At the ML-r2SCAN0 level, TeSO4 (space group Ima2, orthorhombic) shows a low-frequency dielectric constant of 13. At the ML-r2SCAN and r2SCAN+rVV10 level, CdIn2S4 (space group I-42m) shows an optical permittivity ε_opt of 5.5. According to ML-r2SCAN+rVV10, KLiU2S4 (space group Cmcm, orthorhombic) has a predicted energy gap of 0.0 eV. According to ML-HSE06 on a learned potential's paths, S migration by the interstitial mechanism in Ge2As2S7 (space group Pc) (path: the easiest) has a migration barrier of 0.7 eV. According to an ML model of the study of adsorption in HSE06 (starting from r2SCAN+rVV10's structures), the (-111) surface of Hf3ThCu4S4N4 (space group P-1) has an Ead of O using HSE06 of 0.9 eV. At the ML-r²SCAN level, Y12GaCo5Sn2Pt5 (space group I-4m2) shows a Drude plasma energy ħΩ_p of 1.7 eV. According to ML-r2SCAN+rVV10, Zr(0001) on anatase-type TiO2(101) (remark: this method failed a lab check) has an interfacial work of separation of 2.6 J/m². According to ML-r²SCAN, Ca2(O2)F2 (space group Cc) (remark: without LO-TO splitting) has a maximum zone-center phonon frequency (no LO-TO splitting) of 865 1/cm. According to ML-HSE, LuVNi2SnIn (space group P-4m2, tetragonal) has a predicted energy gap of 0.1 eV. According to ML-r2SCAN+rVV10 with HSE06 band edges, the Ni2Si(100)/Sr3Ti2O7(001) interface (remark: this method failed a lab check) has an n-type SBH of 0.4 eV. According to ML-HSE06+SOC, AlxGa1−xSb (x = 0.3125)/In0.8125Al0.0625Ga0.125As (substrate: InP(001)) (remark: this method failed a lab check) has a valence-band edge of Al0.3125Ga0.6875Sb above that of In0.8125Al0.0625Ga0.125As of 0.7 eV. At the ML-r²SCAN level, Sc5Sn3 on F-terminated diamond(110) shows an interfacial energy of -4.8 J/m².